Machine-learning estimates, not calculations

Calculations on the antimony–scandium complex ($\mathrm{Sb_{Zn}}$–$\mathrm{Sc_{Zn}}$) in sphalerite zinc selenide with ML-predicted HSE06 hybrid DFT yield an E$_{bind}$ for neutral pair from neutral constituents (energy released on pairing) of 0.88 eV.

Calculations on the oxygen–phosphorus complex ($\mathrm{O_{Ga}}$–$\mathrm{P_{O}}$) in monoclinic gallium oxide with ML-estimated HSE06 hybrid DFT yield an E$_{bind}$ for Fermi level at the host's own trapped hole's level (energy released on pairing) of 1.2 eV.

Calculations on Zr migration by the interstitial mechanism in SnO2 (space group P42/mnm) (rutile, charge +2) with estimated HSE06 hybrid DFT yield a migration barrier of 1.54 eV.

With ML-estimated HSE06 hybrid DFT, we obtain for the silver–fluorine complex ($\mathrm{Ag_{Al}}$–$\mathrm{F_{O}}$) in sapphire (alumina) an E$_{bind}$ for ($\mathrm{Ag_{Al}}$–$\mathrm{F_{O}}$)[+1] from $\mathrm{Ag_{Al}}$[0] + $\mathrm{F_{O}}$[+1] (energy released on pairing) of 0.68 eV.

With surrogate HSE06 hybrid DFT, we obtain for the iron–sulfur complex ($\mathrm{Fe_{Zn}}$–$\mathrm{S_{O}}$) in wurtzite zinc oxide (space group P6$_{3}$mc) an E$_{bind}$ for ($\mathrm{Fe_{Zn}}$–$\mathrm{S_{O}}$)[+2] from $\mathrm{Fe_{Zn}}$[+2] + $\mathrm{S_{O}}$[0] (energy released on pairing) of 0.1 eV.

Calculations on $\mathrm{Pd_{i}}$ migration in zinc-blende boron arsenide (q = 0) with surrogate r2SCAN meta-GGA yield a migration barrier of 1.05 eV.

With ML-HSE06 hybrid DFT, we obtain for the boron–vacancy complex ($\mathrm{B_{Si}}$–$\mathrm{V_{Si}}$) in low quartz (silica) an E$_{bind}$ for ($\mathrm{B_{Si}}$–$\mathrm{V_{Si}}$)[0] from $\mathrm{B_{Si}}$[0] + $\mathrm{V_{Si}}$[0] (energy released on pairing) of 1.58 eV.

Calculations on $\mathrm{Pd_{i}}$ migration in β-silicon nitride (q = +2) with ML-predicted r2SCAN meta-GGA yield a migration barrier of 0.34 eV.

Calculations on the gallium–zinc complex ($\mathrm{Ga_{Ge}}$–$\mathrm{Zn_{Ge}}$) in diamond-cubic germanium (space group Fd$\bar{3}$m) with ML-estimated HSE06 hybrid DFT (remark: shallow levels aren't counted) yield an E$_{c}$ − ε(-1/-2) of 0.48 eV.

Calculations on the lanthanum–sodium complex ($\mathrm{La_{W}}$–$\mathrm{Na_{i}}$) in 2H-tungsten diselenide (space group P6$_{3}$/mmc) with estimated HSE06 hybrid DFT yield an E$_{bind}$ for p-type limit, E$_{F}$ = E$_{v}$ (energy released on pairing) of 0.15 eV.

With ML-estimated HSE06 hybrid DFT, we obtain for the fluorine–fluorine complex ($\mathrm{F_{C}}$–$\mathrm{F_{Si}}$) in 3C-silicon carbide (remark: shallow levels aren't counted) an ε(+2/+1) − E$_{v}$ of 1.46 eV.

Calculations on the silicon–cobalt complex ($\mathrm{Si_{Ga}}$–$\mathrm{Co_{i}}$) in zinc-blende gallium phosphide (space group F$\bar{4}$3m) with ML-HSE06 hybrid DFT yield an E$_{bind}$ for p-type limit, E$_{F}$ = E$_{v}$ (energy released on pairing) of -0.38 eV.

Calculations on the tungsten–cobalt complex ($\mathrm{W_{Hf}}$–$\mathrm{Co_{i}}$) in o-hafnium oxide (space group Pca2$_{1}$) with surrogate HSE06 hybrid DFT (remark: shallow levels aren't counted) yield an ε(+3/+2) − E$_{v}$ of 2.8 eV.

Calculations on the magnesium–potassium complex ($\mathrm{Mg_{La}}$–$\mathrm{K_{i}}$) in rhombohedral perovskite lanthanum aluminate with ML-predicted HSE06 hybrid DFT yield an E$_{bind}$ for E$_{F}$ = E$_{v}$ + E$_{g}$/2 (energy released on pairing) of 0.66 eV.

With ML-predicted HSE06 hybrid DFT, we obtain for the zinc–nitrogen complex ($\mathrm{Zn_{Al}}$–$\mathrm{N_{i}}$) in 2H-aluminum nitride an E$_{bind}$ for ($\mathrm{Zn_{Al}}$–$\mathrm{N_{i}}$)[-4] from $\mathrm{Zn_{Al}}$[-1] + $\mathrm{N_{i}}$[-3] (energy released on pairing) of -1.28 eV.

Calculations on Fe on Hf's site next to Si on Hf's site in HfZrO4 (space group Pc) (an ordered alloy) with surrogate HSE06 hybrid DFT yield an E$_{bind}$ for ($\mathrm{Fe_{Hf}}$–$\mathrm{Si_{Hf}}$)[-3] from $\mathrm{Fe_{Hf}}$[-2] + $\mathrm{Si_{Hf}}$[-1] (energy released on pairing) of 0.07 eV.

With ML-estimated HSE06 hybrid DFT, we obtain for the indium–manganese complex ($\mathrm{In_{Ga}}$–$\mathrm{Mn_{i}}$) in zinc-blende gallium arsenide (space group F$\bar{4}$3m) an E$_{bind}$ for neutral pair from neutral constituents (energy released on pairing) of 0.07 eV.

Calculations on the indium–vacancy pair moving on the nickel sublattice in orthorhombic nickel monosilicide with estimated r2SCAN meta-GGA yield a migration barrier of 2.61 eV.

Calculations on Cd migration by the vacancy mechanism in GaSb (space group F-43m) (zinc-blende, on Ga's site, paired with a vacancy of Ga, charge -2) with surrogate HSE06 hybrid DFT yield a migration barrier of 1.97 eV.

Calculations on the strontium–vacancy complex ($\mathrm{Sr_{Ga}}$–$\mathrm{V_{Zn}}$) in monoclinic IGZO (InGaZnO$_{4}$) (space group P2/m) (ordered alloy) with estimated HSE06 hybrid DFT (remark: shallow levels aren't counted) yield an ε(0/-2) − E$_{v}$ of 1.76 eV.

Calculations on the selenium–manganese complex ($\mathrm{Se_{Si}}$–$\mathrm{Mn_{i}}$) in diamond cubic silicon (space group Fd$\bar{3}$m) with ML-estimated HSE06 hybrid DFT yield an E$_{bind}$ for ($\mathrm{Se_{Si}}$–$\mathrm{Mn_{i}}$)[+1] from $\mathrm{Se_{Si}}$[0] + $\mathrm{Mn_{i}}$[+1] (energy released on pairing) of 1.14 eV.

Calculations on the carbon–germanium complex ($\mathrm{C_{N}}$–$\mathrm{Ge_{B}}$) in h-boron nitride (space group P6$_{3}$/mmc) with ML-estimated HSE06 hybrid DFT yield an E$_{bind}$ for p-type limit, E$_{F}$ = E$_{v}$ (energy released on pairing) of 0.51 eV.

With ML-predicted HSE06 hybrid DFT, we obtain for the calcium–zinc complex ($\mathrm{Ca_{Ti}}$–$\mathrm{Zn_{Ti}}$) in rutile titanium dioxide (space group P4$_{2}$/mnm) (remark: shallow levels aren't counted) an E$_{c}$ − ε(+1/0) of 3.16 eV.

Calculations on $\mathrm{Zr_{i}}$ migration in rhombohedral lithium tantalate (q = +4) with surrogate r2SCAN meta-GGA yield a migration barrier of 3.48 eV.